Machine-learning estimates for known or invented materials

Pm3̄m ZrRu(100) on top of Pm3̄m CuAu₃(110)
functional: ML-r2SCAN+rVV10
remark: this method failed a lab check
interfacial work of separation: 3.99 J m⁻²

P6₃/mmc Ru(0001) on top of P4₂/mnm SnO₂(110)
functional: ML-r2SCAN+rVV10
remark: this method failed a lab check
interfacial work of separation: 1.93 J m⁻²

Fm-3m Th(111) on I4/mmm MoSi2(110)
functional: ML-r2SCAN+rVV10
remark: this method failed a lab check
interfacial work of separation: 3.30 J m⁻²

I4/mmm Nd2O2Te(102) on F-43m BeSe(110)
functional: ML-r2SCAN+rVV10
remark: this method failed a lab check
interfacial work of separation: 0.54 J m⁻²

Pm3̄m Ca₃BiN(110) on top of P2₁3 RuGe(100)
functional: ML-r2SCAN+rVV10
remark: this method failed a lab check
interfacial work of separation: 1.86 J m⁻²

F4̄3m CdSe(110) on top of Pna2₁ CdP₂(110), coincidence cell 3
functional: ML-r2SCAN+rVV10
remark: this method failed a lab check
interfacial work of separation: 0.61 J m⁻²

P4/nmm NdSF(001) on top of I4/mmm Ba₂SnO₄(001)
functional: ML-r2SCAN+rVV10
remark: this method failed a lab check
interfacial work of separation: 0.41 J m⁻²

Pm-3m ScPt(110) on P63/mmc MoTe2(0001)
functional: ML-r2SCAN+rVV10
remark: this method failed a lab check
interfacial work of separation: 0.88 J m⁻²